A fitted model's guesses for real and hypothetical materials (not calculations)

* PtIn$_2$ on Si(111): ML-r2SCAN with HSE06 band edges (remark: this method failed a lab check) electron barrier 0.74 eV